Estimates from a network trained on simulations for real and hypothetical materials (not first-principles results).

With ML-r²SCAN+rVV10, we obtain for amorphous Mo47Hf30Bi12Ta11 oxide (remark: a learned potential made the glass) a modulus of elasticity in tension of 62 GPa.

With ML-r2SCAN, we obtain for melt-quenched amorphous W-Ta-Co (33 at.% Ta and 15 at.% Co, balance W) (remark: a learned potential made the glass; the modulus is about 15% above a fully relaxed glass's) a modulus of elasticity in tension of 186 GPa.

With ML-r²SCAN+rVV10, we obtain for amorphous Si41Ni26Ge23Nb10 oxide (remark: a learned potential made the glass) a modulus of elasticity in tension of 62 GPa.

Calculations on glassy tantalum silicon zirconium hafnium oxide (Si/(Ta+Si+Zr+Hf) = 0.24, Zr/(Ta+Si+Zr+Hf) = 0.14, Hf/(Ta+Si+Zr+Hf) = 0.11) with ML-r²SCAN+rVV10 (remark: a learned potential made the glass) yield a modulus of elasticity in tension of 89 GPa.

Calculations on amorphous Al66Mo34 oxide with ML-r²SCAN+rVV10 (remark: a learned potential made the glass) yield a modulus of elasticity in tension of 101 GPa.

Calculations on amorphous Nb50B50 oxide with ML-r²SCAN+rVV10 (remark: a learned potential made the glass) yield a modulus of elasticity in tension of 54 GPa.

Calculations on glassy AlSiBaON (22.5 at.% Al, 13.6 at.% Si, 2.7 at.% Ba, 56.3 at.% O and 4.9 at.% N) with ML-r²SCAN+rVV10 (remark: a learned potential made the glass) yield a modulus of elasticity in tension of 108 GPa.

With ML-r²SCAN+rVV10, we obtain for amorphous Hf91B9 oxynitride with 37% N (remark: a learned potential made the glass) a modulus of elasticity in tension of 159 GPa.

Calculations on glassy Se-Te-Sb (27 at.% Te and 15 at.% Sb, balance Se) with ML-r²SCAN+rVV10 (remark: a learned potential made the glass) yield a modulus of elasticity in tension of 17.6 GPa.

With ML-r²SCAN+rVV10, we obtain for glassy lead bismuth tungsten niobium oxide (Bi/(Pb+Bi+W+Nb) = 0.24, W/(Pb+Bi+W+Nb) = 0.14, Nb/(Pb+Bi+W+Nb) = 0.13) (remark: a learned potential made the glass) a modulus of elasticity in tension of 33.9 GPa.

With ML-r²SCAN+rVV10, we obtain for amorphous Pb31Si28Ta27Fe14 oxide (remark: a learned potential made the glass) a modulus of elasticity in tension of 55 GPa.

With ML-r²SCAN+rVV10, we obtain for amorphous Zn88Mg12 oxide (remark: a learned potential made the glass) a modulus of elasticity in tension of 90 GPa.

With ML-r²SCAN+rVV10, we obtain for glassy silicon boron aluminum barium oxide (B/(Si+B+Al+Ba) = 0.24, Al/(Si+B+Al+Ba) = 0.13, Ba/(Si+B+Al+Ba) = 0.05) (remark: a learned potential made the glass) a modulus of elasticity in tension of 53 GPa.

With ML-r²SCAN+rVV10, we obtain for amorphous As28Ge20Te52 (remark: a learned potential made the glass) a modulus of elasticity in tension of 21.7 GPa.

With ML-r²SCAN+rVV10, we obtain for glassy Ti-S-Si-Se (29 at.% S, 23 at.% Si and 5 at.% Se, balance Ti) (remark: a learned potential made the glass) a modulus of elasticity in tension of 107 GPa.

With ML-r²SCAN+rVV10, we obtain for glassy Y-Nb-H (27 at.% Nb and 25 at.% H, balance Y, 2.210 g/cc) (remark: a learned potential made the glass) a modulus of elasticity in tension of 62 GPa.

With ML-r²SCAN+rVV10, we obtain for glassy Ge-Te-Se (33 at.% Te and 7 at.% Se, balance Ge) (remark: a learned potential made the glass) a modulus of elasticity in tension of 38.4 GPa.

Calculations on glassy Ga-S-Al (35 at.% S and 15 at.% Al, balance Ga) with ML-r²SCAN+rVV10 (remark: a learned potential made the glass) yield a modulus of elasticity in tension of 73 GPa.

Calculations on glassy silicon lanthanum boron oxide (La/(Si+La+B) = 0.19, B/(Si+La+B) = 0.13) with ML-r²SCAN+rVV10 (remark: a learned potential made the glass) yield a modulus of elasticity in tension of 60 GPa.

With ML-r2SCAN, we obtain for melt-quenched amorphous Fe-P-Zr-Ga (15 at.% P, 10 at.% Zr and 7 at.% Ga, balance Fe) (remark: a learned potential made the glass; the modulus is about 15% above a fully relaxed glass's) a modulus of elasticity in tension of 133 GPa.

Calculations on amorphous Sn66B20Sc14 oxide with ML-r²SCAN+rVV10 (remark: a learned potential made the glass) yield a modulus of elasticity in tension of 118 GPa.

Calculations on glassy S-As (11 at.% As, balance S) with ML-r²SCAN+rVV10 (remark: a learned potential made the glass) yield a modulus of elasticity in tension of 10.6 GPa.

Calculations on glassy hafnium zirconium barium oxide (Zr/(Hf+Zr+Ba) = 0.38, Ba/(Hf+Zr+Ba) = 0.05) with ML-r²SCAN+rVV10 (remark: a learned potential made the glass) yield a modulus of elasticity in tension of 135 GPa.

Calculations on amorphous Zn39B33As28 oxide with ML-r²SCAN+rVV10 (remark: a learned potential made the glass) yield a modulus of elasticity in tension of 62 GPa.

With ML-r²SCAN+rVV10, we obtain for glassy tungsten indium zirconium oxide (In/(W+In+Zr) = 0.27, Zr/(W+In+Zr) = 0.1) (remark: a learned potential made the glass) a modulus of elasticity in tension of 49.1 GPa.

With ML-r²SCAN+rVV10, we obtain for glassy aluminum bismuth lanthanum oxide (Al0.69Bi0.2La0.11O1.5) (remark: a learned potential made the glass) a modulus of elasticity in tension of 104 GPa.

With ML-r²SCAN+rVV10, we obtain for amorphous Al44Si33Cu23 oxide (remark: a learned potential made the glass) a modulus of elasticity in tension of 97 GPa.

With ML-r²SCAN+rVV10, we obtain for glassy silicon phosphorus boron oxide (P/(Si+P+B) = 0.13, B/(Si+P+B) = 0.12) (remark: a learned potential made the glass) a modulus of elasticity in tension of 57 GPa.

Calculations on glassy niobium magnesium tellurium oxide (Mg/(Nb+Mg+Te) = 0.28, Te/(Nb+Mg+Te) = 0.06) with ML-r²SCAN+rVV10 (remark: a learned potential made the glass) yield a modulus of elasticity in tension of 81 GPa.

Calculations on glassy indium hafnium tungsten oxide (Hf/(In+Hf+W) = 0.41, W/(In+Hf+W) = 0.12) with ML-r²SCAN+rVV10 (remark: a learned potential made the glass) yield a modulus of elasticity in tension of 110 GPa.

With ML-r²SCAN+rVV10, we obtain for amorphous Al45B40Na9Si6 oxide (remark: a learned potential made the glass) a modulus of elasticity in tension of 71 GPa.

With ML-r²SCAN+rVV10, we obtain for glassy Al-B-La-O (cation ratio Al:B:La = 76:13:11) (remark: a learned potential made the glass) a modulus of elasticity in tension of 123 GPa.